{"compound": "Ge2MoZn", "space_group": "P4/mmm", "method": "ML-DFT-r2SCAN", "shear modulus [GPa]": 78}
{"compound": "CaPdRhIrO6", "space_group": "R3", "method": "ML-r²SCAN+U", "shear modulus [GPa]": 61}
{"compound": "RbTaNb2O8", "space_group": "Cmc21", "method": "ML-r²SCAN+rVV10", "shear modulus [GPa]": 42}
{"compound": "Sc2Ta2Ni2Sn3", "space_group": "I4/mmm", "method": "ML-DFT-r2SCAN", "shear modulus [GPa]": 54}
{"compound": "Sr2Al5Ga3", "space_group": "P-4m2", "method": "ML-DFT-r2SCAN", "shear modulus [GPa]": 34}
{"compound": "titanyl nitrate", "space_group": "P21/m", "method": "ML-r²SCAN+U", "shear modulus [GPa]": 10}
{"compound": "Zn2Si3SnTe6", "space_group": "P4mm", "method": "ML-r²SCAN+rVV10", "shear modulus [GPa]": 26}
{"compound": "Ba2HgAs2", "space_group": "Pmmn", "method": "ML-r²SCAN+rVV10", "shear modulus [GPa]": 21}
{"compound": "Sr4MgIn2", "space_group": "R-3m", "method": "ML-DFT-r2SCAN", "shear modulus [GPa]": 12}
{"compound": "Hf3Zn9In3B2N15", "space_group": "Cc", "method": "ML-DFT-r2SCAN", "shear modulus [GPa]": 67}
{"compound": "Sn5SbAs4", "space_group": "R-3m", "method": "ML-DFT-r2SCAN", "shear modulus [GPa]": 37}
{"compound": "gallium monoxide", "space_group": "C2/m", "method": "ML-r²SCAN+rVV10", "shear modulus [GPa]": 45}